Source of all values: a machine-learned model estimating the named method's output, not calculations or measurements. Some random noise has been added.

Checked the estimated HSE06 neutral-pair binding energy (positive when the pair is more stable than its separate neutral parts) for the F interstitial immediately neighbouring Ta on the Si sublattice in 4H-SiC and got 3.7 eV.
With estimated HSE06, the pair binding energy (neutral charge states, negative if unbound) for an interstitial Hf atom in the first coordination shell of a single Ta interstitial in GaSb (F-43m) is about 1.2 eV.
Property: best-site segregation energy (interface minus semiconductor interior); system: one Pt atom in an interstitial position at the In (body-centred tetragonal)/SiGe(001) interface (remark: an idealized interface); estimated r2SCAN value: -2.2 eV.
We report the estimated r2SCAN relaxed separation work (lower of the values for leaving the impurity on the film or on the substrate) for In(101) bonded to wurtzite-type ZnO(11-20) with 5.2 C atoms per square nanometre in between (remark: not checked against measurements) as 0.4 J/m².
Turning to a substitutional C atom at the SiGe(110) face beneath a layer of ZrGe2 (remark: an idealized interface), the estimated r2SCAN energy of segregation (dopant at the optimal interface site minus dopant in the semiconductor) amounts to -0.2 eV.
In this work, the bulk-to-interface transfer energy (dopant energy at the best interface site minus that in the semiconductor) for interstitial Ag at an interface site in the amorphous ScTaO4/SiGe(001) stack (remark: an idealized interface; a learned potential made the glass) at the estimated r2SCAN level is -1.9 eV.
The estimated r2SCAN+rVV10 result for the relaxed interfacial work of separation of the Ga(010)-on-Ta-ended TaN(10-11) (tungsten carbide structure) interface carrying Cl impurities at 5.2e14 cm⁻² (remark: this method has passed no lab check, and failed one on pairs that react) is 1.2 J/m2.
Question: For the Ir(001)/TiO2-ended BaTiO3(001) (cubic perovskite structure) junction incorporating 6.3 B atoms per square nanometre (remark: not checked against measurements), what is the relaxed interfacial work of separation in estimated r2SCAN? Answer: 2.0 J/m².
The relaxed work of separation (impurity left on the energetically preferred surface) obtained with estimated r2SCAN+rVV10 for an interface holding O at 11.8 atoms per nm² between NiAl(110) and Ta2C(01-12) (anti-CdI2 structure) (remark: this method has passed no lab check, and failed one on pairs that react) is 1.51 J/m2.
In the case of the BeSn3V complex in germanium (remark: all defects neutral), the total cluster binding energy from estimated HSE06 is 2.5 eV.
Evaluating the binding energy (neutral pair relative to its separate neutral parts, positive if bound) for one Re atom in place of a host Ge atom directly beside an extra O atom between lattice sites in germanium with estimated HSE06 gives 1.0 eV.
The short answer is that the estimated r2SCAN segregation energy per atom (most stable interface position minus a position inside the semiconductor) for one Sn atom in place of a host Ge atom at the boundary between Ge(001) and a film of amorphous Ga2O3 (remark: an idealized interface; a learned potential made the glass) is about -0.2 eV.
Estimated HSE06 binding energy (separated minus paired, all defects neutral) for a complex of Zr at an interstitial site and Sr at a site normally held by B at nearest-neighbour separation in bulk hexagonal BN: 6.95 eV.
[estimated r2SCAN+rVV10] The separation energy per unit area (after relaxation, impurity kept on the side that minimizes the energy) for the interface between TiAl(101) and Hf-ended orthorhombic perovskite-type SrHfO3(101) containing a sheet density of 1.3e15 O atoms per cm² (remark: this method failed a lab check: a work of adhesion's change between two substrates) is about 1.68 J/m2.
The table lists the estimated r2SCAN+rVV10 separation energy per unit area (after relaxation, impurity kept on the side that minimizes the energy) for an interface holding C at 5.2 atoms per nm² between Hf(0001) and ZrO2(210) (polar orthorhombic hafnia structure) (remark: this method failed a lab check: a work of adhesion's change between two substrates) as about 1.7 J/m2.
Result for the nearest-neighbour configuration of Ti at an interstitial site and a single W interstitial in germanium, estimated HSE06 level, binding energy (cost of moving the two defects far apart, all species neutral): 1.2 eV.
The estimated HSE06 data give the neutral-interstitial binding energy for the complex formed when an interstitial Mn atom joins the vacancy-centred AlV cluster in Si as about 2.6 eV.
With estimated r2SCAN+rVV10, the work of separation for Fe(110) bonded to rock salt-type CaO(001) with an amount of O equivalent to 2/3 ML in between (remark: this method failed a lab check: a work of adhesion's change between two substrates) is 0.7 J/m².
